A fitted model's guesses for materials that may not exist (not first-principles results).

When the (110) face of Au2RuAl in #216 is calculated with ML-r²SCAN, the surface energy is 1.3 J/m2. When the (001) face of BaCu6Ge2 in #123 is calculated with ML-r²SCAN, the adsorption energy of N by r2SCAN is 0.7 eV. We ran ML-r²SCAN on a dilute Au solute in Ir in Fm-3m and found that its heat of solution from its element is 1.4 eV. We ran ML-r2SCAN+rVV10 on glassy Al20.5Y16.2Hf2.8O60.6 (remark: a learned potential made the glass) and found that its Young's modulus is 127 GPa. When a neutral silver vacancy in SrAgSb in #1 (Ag-rich) is calculated with ML-r2SCAN+rVV10, the formation energy is 0.2 eV. When Sc2HfTaNi4 in P4/mmm is calculated with ML-PBEsol, the predicted band gap is 0.0 eV. When Cr2CdAsPbO4F7 in P-1 is calculated with ML-r²SCAN (remark: without LO-TO splitting), the highest zone-center phonon frequency is 921 cm-1. We ran ML-HSE06 on SiB4O8 in C2 and found that its electronic permittivity is 2.8. We ran ML-r2SCAN+rVV10 with HSE06 band edges on a LiF(100) [Fm-3m]/SiC(111)A [F-43m] junction, coincidence cell 4 and found that its valence offset (film less substrate) is -6.0 eV. When a calcium vacancy in CaZn15S16 in #6 is calculated with ML-HSE06 (remark: further charges may be stable), the transition level above valence band (0/-1) is 1.0 eV. We ran ML-r²SCAN on Ba-doped Ti at 500 K and found that its free energy of segregation to grain boundaries is -0.6 eV. When the Sn_Nb + Nb_Sn antisite pair in SnNb4S8 in #216 (charge: 0) is calculated with ML-r²SCAN, the energy to exchange two nearby atoms is 2.5 eV. We ran ML-r2SCAN+rVV10 on Fm-3m PbF2(110) on Fm-3m LiH(100) (remark: this method failed a lab check) and found that its work of separation is 0.6 J/m². When the Ge–GaAs1−xPx (x = 0.4375) heterointerface, strained to Al0.375Ga0.625P (001) is calculated with ML-HSE06 + spin-orbit coupling (remark: this method failed a lab check), the hole barrier from the first layer into the second is 0.9 eV. We ran ML-r²SCAN on LaPd2SbP in Fm-3m and found that its shear modulus is 33 GPa. We ran ML-HSE06 on Mg4Mn2GeF14 in #194 and found that its electronic permittivity is 2.1. When Ba3Rh2O9 in P-1 is calculated with ML-r²SCAN, the formation energy is -1.8 eV/atom. When monolayer GaSe on Rh(110) is calculated with ML-r2SCAN+rVV10, the unrelaxed work of separation is 1.3 J/m². We ran ML-HSE06 on Ba3MgTi2O8 in #164 and found that its electronic permittivity is 3.5. We ran ML-r²SCAN on MnNd2CaS5 in #140 (remark: without LO-TO splitting) and found that its highest zone-center phonon frequency is 386 cm-1. When In0.8125Ga0.1875As0.6875P0.3125/GaAs on InP(110) is calculated with ML-HSE06 + spin-orbit coupling (remark: this method failed a lab check), the hole barrier from the first layer into the second is -0.2 eV. When hydrogen in an interstitial position in platinum(II) sulfide in #84 is calculated with an ML model of the study of a defect (r2SCAN, against HSE06's band edges) (remark: further charges may be stable), the defect's formation energy in mid-gap, under the growth that favours it is 0.7 eV. When a MgSiAs2(100) [I-42d]/RuGa2(001) [Fddd] junction is calculated with ML-r2SCAN+rVV10 with HSE06 band edges, the valence offset (film less substrate) is -0.8 eV. We ran ML-r2SCAN with HSE06 band edges on the Si(111)/YS interface, with interfacial Ge (remark: this method failed a lab check) and found that its electron barrier is 0.5 eV.